Calculated results with some random noise added

According to approximate HSE06, a missing Al atom beside a Mg_Al substitution in θ-Al2O3 (remark: Mg_Al–v_Al can rearrange into a lower defect) has a ε(-1/-2) measured down from the conduction band edge of 5.05 eV. At the approximate HSE06 level, Zr on Al's site next to interstitial H in wurtzite AlN (remark: at or just beyond a band edge in HSE06) shows a ε(-1/-2) measured down from the conduction band edge of 0.05 eV. At the approximate HSE06 level, a F_i interstitial beside gallium substituting for silicon in silicon shows a binding energy, neutral complex from neutral partners of 2.28 eV. At the approximate HSE06 level, Mg on C's site next to Sn on C's site in diamond shows a transition level above valence band (0/-1) of 5.06 eV. At the approximate r2SCAN level, migration of interstitial potassium in SiC (F-43m) (3C, charge +1, unpaired electrons: 2) (remark: If the spin changes on the way, to 0 unpaired electrons, the barrier in r2SCAN could be as low as 1.42 eV; If the spin changes on the way, to 0 unpaired electrons, the barrier in HSE06 could be as low as 1.24 eV) shows a kinetic barrier to long-range diffusion (in all three dimensions) of 1.36 eV. According to approximate HSE06, a Ga_Ge substitution beside As on the Ge site in germanium has a pair binding energy for a Fermi level at the conduction band's bottom of 0.32 eV. At the approximate HSE06 level, the Li_Zn substitutional defect with Li substituting for Zn as its nearest neighbour in crystalline InGaZnO4, with Ga and Zn ordered in rows shows a ε(-1/-2) above the valence band maximum of 1.69 eV. At the approximate HSE06 level, a F_O substitution paired with Sc on the Zr site in monoclinic ZrO2 (P21/c) shows a +1/0 level, VBM-referenced of 0.3 eV. At the approximate HSE06 level, the nearest-neighbour pair of C on the O sublattice and N substituting for O in α-quartz SiO2 (remark: C_O–N_O(-1) has rearranged away from the named sites; C_O–N_O(-1) may not be converged) shows a binding energy (positive if they attract) (C_O(0) + N_O(-1) → C_O–N_O(-1)) of 1.38 eV. At the approximate HSE06 level, the La_Sr-Nb_Ti pair in tetragonal SrTiO3 (remark: sensitive to the host's soft mode; the perfect host can distort, which the reference lacks) shows a complex binding energy, La_Sr(+1) + Nb_Ti(+1) → La_Sr–Nb_Ti(+2) of 0.06 eV. According to approximate HSE06, a complex of the Te vacancy and a vacancy on the Te sublattice at nearest-neighbour separation in zinc-blende ZnTe (remark: v_Te–v_Te can rearrange into a lower defect) has a +4/+2 thermodynamic level (from VBM) of 0 eV. At the approximate HSE06 level, Ge on the Ga sublattice paired with Sc occupying one Ga site at nearest-neighbour distance in wurtzite GaN (P63mc) shows a binding energy at E_F = the conduction band's bottom of -0.2 eV. According to approximate HSE06, the V_O-V_O complex in bixbyite Sc2O3 has a thermodynamic +2/+1 level above the valence band of 3.02 eV. At the approximate HSE06 level, a nearest-neighbor pair of interstitial H and P in place of one Si atom in hafnon, HfSiO4 shows an energy lowering upon pairing, P_Si(+1) + H_i(+1) → P_Si–H_i(+2) of -0.46 eV. According to approximate r2SCAN, Sn migration by the vacancy mechanism in W (Im-3m) (bcc, on W's site, paired with a vacancy of W) has a migration energy (in all three dimensions) of 2.4 eV. According to approximate HSE06, Mg on B's site next to O on N's site in BN (F-43m) has a neutral-state association energy of 7 eV.